{"compound": "cubic BAs(110)/hexagonal WSe₂(0001)", "method": "ML-r2SCAN+rVV10 with HSE06 band edges", "valence offset (film less substrate) [eV]": -0.23}